Output of a DFT surrogate for known or invented materials (not calculations):

ML-DFT-r2SCAN run on HfAg₄Te₂Se₂ (No. 62) finished: r2SCAN Eg w/o SOC = 1.24 eV
ML-DFT-r2SCAN run on KLi₂O₃H₃ (No. 11) finished: r2SCAN Eg w/o SOC = 5.46 eV
ML-DFT-r2SCAN run on C₁₄H₁₂SiF₂PO₂ (No. 9) finished: r2SCAN Eg w/o SOC = 3.13 eV
ML-DFT-r2SCAN run on Fe₂As₂O₇ (No. 2) finished: r2SCAN Eg w/o SOC = 1.16 eV
ML-DFT-r2SCAN run on TlRhBr6 (C2) finished: r2SCAN Eg w/o SOC = 1.30 eV
ML-DFT-r2SCAN run on Zn₃Mg₁₄Te₁₅Se₂ (No. 121) finished: r2SCAN Eg w/o SOC = 2.61 eV
ML-DFT-r2SCAN run on V₈K₂O₂₁ (No. 12) finished: r2SCAN Eg w/o SOC = 1.45 eV
ML-DFT-r2SCAN run on SrCaMgAs2 (Cmc21) finished: r2SCAN Eg w/o SOC = 1.35 eV
ML-DFT-r2SCAN run on Sr₂ZrTiB₄O₁₂ (No. 2) finished: r2SCAN Eg w/o SOC = 3.43 eV
ML-DFT-r2SCAN run on C12H14I2N2O8 (P-1) finished: r2SCAN Eg w/o SOC = 3.61 eV
ML-DFT-r2SCAN run on LuSrF₅ (No. 15) finished: r2SCAN Eg w/o SOC = 7.84 eV
ML-DFT-r2SCAN run on Ga₂Sr₃As₄ (No. 58) finished: r2SCAN Eg w/o SOC = 0.47 eV